At the ML-DFT (r2SCAN) level, tetragonal cesium thallium protactinium fluoride Cs2TlPaF8 [I-4m2, no. 119] shows an estimated bandgap energy of 3.89 eV. According to ML-hybrid DFT (HSE06), the orthorhombic WBiMnBaO6 (211) surface [Imma, no. 74] (from the bulk band edges) has an E_vac − E_VBM of 4.98 eV. At the ML-hybrid DFT (HSE06) level, orthorhombic V2LaSbO8 [Pccn, no. 56] shows a high-frequency dielectric constant ε∞ of 3.98. According to ML-r²SCAN+U, Lu2HfVTe3S3 [Pnma] has an average linear thermal expansivity at room temperature of 10.7 ppm/K. At the ML-r²SCAN+U level, orthorhombic V4Y3P2F26 [Pbcm, no. 57] shows an electron effective mass of 16.6 mₑ. According to ML-HSE06+SOC, MgS0.625Te0.375/Al0.9375Ga0.0625As0.5625Sb0.4375 on In0.625Al0.375As(001) (remark: this method failed a lab check) has a hole barrier from MgS0.625Te0.375 into Al0.9375Ga0.0625As0.5625Sb0.4375 of -1.16 eV. According to ML-RPBE, the monoclinic magnesium scandium zirconium nitride MgSc3Zr2N6 (021) surface [C2/m, no. 12] has an E_ads(H) from RPBE of 0.00 eV. At the ML-r²SCAN+rVV10 level, Ga8SiO14 [Pmc21] shows an average LTC at room temperature excluding isotope scattering, from r2SCAN Boltzmann transport calculations of 6.2 W m⁻¹ K⁻¹. According to ML-r²SCAN+rVV10, a bilayer of Mg2Al2Te5 (remark: this method failed a lab check) has a work of separation of 0.227 J m⁻². At the ML-r²SCAN+rVV10 level, monoclinic GdO2H2Cl [P21/m, no. 11] shows an electron effective mass of 6.2 mₑ. According to ML-DFT (r2SCAN), the orthorhombic iron germanide Fe2Ge (130) surface [Pbcm, no. 57] has a work function of 4.57 eV. According to ML-r²SCAN+rVV10, amorphous tin indium tellurium oxide (Sn0.48In0.34Te0.18O1.83) (remark: a learned potential made the glass) has a per-atom formation energy of -1.71 eV per atom. According to ML-DFT (r2SCAN), triclinic ZrAs2O5 [P-1, no. 2] has an E_f of -2.17 eV per atom. At the ML-DFT (r2SCAN) level, Sr3Ca2Tm2In [R-3m] shows an E_f of -0.08 eV per atom. According to ML-r²SCAN+rVV10, Co(0001) on V2C(111) (ζ-Fe2N structure) (remark: this method failed a lab check) has a work of separation of 3.85 J m⁻². According to ML-DFT (r2SCAN), rhombohedral yttrium ruthenium oxide Y3RuO6 [R-3, no. 148] (T = 300 K) has a monoisotopic lattice thermal conductivity of 8.0 W m⁻¹ K⁻¹. According to ML-r²SCAN+rVV10 with HSE06 band edges, P-3m1 BaMg2Bi2(10-11) on R-3m Ba2PCl(10-14) has a hole barrier from BaMg2Bi2 into Ba2PCl of 1.12 eV. According to ML-DD-RSH-CAM, an Al-on-Si substitution in orthorhombic SiSeS [Cmmm, no. 65] (remark: further charges may be stable) has a (0/1−) thermodynamic transition level above the valence band edge of 1.06 eV. At the ML-r²SCAN, quasi-harmonic to first order level, monoclinic Zr-Sc-Al-Cu compound Zr2ScAl4Cu2 [C2/m, no. 12] shows an average linear CTE at room temperature (r2SCAN) of 10.3 ppm/K. At the ML-r²SCAN+rVV10 level, a dilute Pt solute in Bi [R-3m] shows a solution energy referenced to the solute's elemental chemical potential of 0.73 eV. According to ML-r²SCAN+rVV10, the cubic Sc-Os-Au compound Sc2OsAu (331) surface [Fm-3m, no. 225] has a work function of 3.85 eV. At the ML-HSEsol level, monoclinic barium chromium thorium nitride BaCrThN4 [P21/m, no. 11] shows an estimated bandgap energy of 2.70 eV. At the ML-hybrid DFT (HSE06) level, monoclinic Ca12As5N2 [C2/m, no. 12] shows an estimated bandgap energy of 0.00 eV. According to an ML model of the study of adsorption in HSE06+D4 (starting from r²SCAN+rVV10's structures), the tetragonal Hf-Zn-In compound HfZn2In (110) surface [P4/mmm, no. 123] has an adsorption energy of oxygen from HSE06 with the D4 dispersion correction of -1.90 eV.